Surrogate-model predictions for real and hypothetical materials

Crystal & Theory & Valence offset (film less substrate) [eV] \\
\hline
R$\bar{3}$c TeO$_3$(11$\bar{2}$0)/P4$_3$2$_1$2 ZnP$_2$(001) heterojunction, lattice match 2 & ML-r2SCAN+rVV10 with HSE06 band edges & -2.19 \\
R$\bar{3}$c LaAlO$_3$(10$\bar{1}$4)/Fd$\bar{3}$m C(111) heterojunction & ML-r2SCAN+rVV10 with HSE06 band edges & -1.84 \\
Immm Sr$_2$PdO$_3$(001)/Fd$\bar{3}$m Si(100) heterojunction & ML-r2SCAN+rVV10 with HSE06 band edges & -0.97 \\
F$\bar{4}$3m ZnTe(110)/F$\bar{4}$3m AlAs(110) heterojunction & ML-r2SCAN+rVV10 with HSE06 band edges & 0.24 \\